# Values estimated by a neural network for real and hypothetical materials

According to ML-DFT (r2SCAN), the Ag(O) alloy at 900 K has a free energy of segregation to grain boundaries of -0.32 eV. At the ML-DFT (r2SCAN) level, the Cu(Be) alloy at 550 K shows a free energy of segregation to grain boundaries of -0.40 eV. According to ML-DFT (r2SCAN), the Au(I) alloy at 600 K has a free energy of segregation to grain boundaries of -0.69 eV. According to ML-DFT (r2SCAN), the Ta(Li) alloy at 500 K has a free energy of segregation to grain boundaries of -0.89 eV. At the ML-DFT (r2SCAN) level, the Ag(Cr) alloy at 600 K shows a free energy of segregation to grain boundaries of -0.04 eV. According to ML-DFT (r2SCAN), the Ag(Se) alloy at 900 K has a free energy of segregation to grain boundaries of -0.30 eV. According to ML-DFT (r2SCAN), Hf in Rh at 850 K has a free energy of segregation to grain boundaries of -0.33 eV. At the ML-DFT (r2SCAN) level, the Pd(In) alloy at 600 K shows a free energy of segregation to grain boundaries of -0.10 eV. According to ML-DFT (r2SCAN), the Ni(I) alloy at 550 K has a free energy of segregation to grain boundaries of -1.33 eV. According to ML-DFT (r2SCAN), the Rh(Ru) alloy at 800 K has a free energy of segregation to grain boundaries of -0.10 eV. According to ML-DFT (r2SCAN), the Ag(Hf) alloy at 400 K has a free energy of segregation to grain boundaries of -0.13 eV. At the ML-DFT (r2SCAN) level, the Al(Au) alloy at 850 K shows a free energy of segregation to grain boundaries of -0.43 eV. According to ML-DFT (r2SCAN), the Cu(Br) alloy at 850 K has a free energy of segregation to grain boundaries of -1.10 eV. According to ML-DFT (r2SCAN), the Cu(Ga) alloy at 650 K has a free energy of segregation to grain boundaries of -0.23 eV. According to ML-DFT (r2SCAN), the Mo(Co) alloy at 750 K has a free energy of segregation to grain boundaries of -1.03 eV. According to ML-DFT (r2SCAN), the Cu(O) alloy at 500 K has a free energy of segregation to grain boundaries of -0.87 eV. According to ML-DFT (r2SCAN), Br in Cu at 500 K has a free energy of segregation to grain boundaries of -1.15 eV. According to ML-DFT (r2SCAN), the Rh(Cu) alloy at 900 K has a free energy of segregation to grain boundaries of -0.24 eV. At the ML-DFT (r2SCAN) level, the Ag(Sb) alloy at 450 K shows a free energy of segregation to grain boundaries of -0.19 eV. According to ML-DFT (r2SCAN), the Mo(Ba) alloy at 750 K has a free energy of segregation to grain boundaries of -2.52 eV. At the ML-DFT (r2SCAN) level, the Cu(Fe) alloy at 400 K shows a free energy of segregation to grain boundaries of -0.16 eV. According to ML-DFT (r2SCAN), the Ag(Br) alloy at 600 K has a free energy of segregation to grain boundaries of -0.53 eV. According to ML-DFT (r2SCAN), the W(Mg) alloy at 700 K has a free energy of segregation to grain boundaries of -0.75 eV. According to ML-DFT (r2SCAN), the Pt(F) alloy at 850 K has a free energy of segregation to grain boundaries of -0.58 eV. At the ML-DFT (r2SCAN) level, the Pd(Cd) alloy at 600 K shows a free energy of segregation to grain boundaries of -0.15 eV. According to ML-DFT (r2SCAN), Ba in hcp Co at 450 K has a free energy of segregation to grain boundaries of -2.07 eV. At the ML-DFT (r2SCAN) level, the W(I) alloy at 650 K shows a free energy of segregation to grain boundaries of -2.36 eV. According to ML-DFT (r2SCAN), Ge in Cu at 550 K has a free energy of segregation to grain boundaries of -0.39 eV. At the ML-DFT (r2SCAN) level, the Cu(S) alloy at 650 K shows a free energy of segregation to grain boundaries of -0.97 eV. At the ML-DFT (r2SCAN) level, the Ru(Pd) alloy at 800 K shows a free energy of segregation to grain boundaries of -0.38 eV. At the ML-DFT (r2SCAN) level, the Cu(Y) alloy at 700 K shows a free energy of segregation to grain boundaries of -1.42 eV. At the ML-DFT (r2SCAN) level, the Pd(Co) alloy at 500 K shows a free energy of segregation to grain boundaries of -0.17 eV.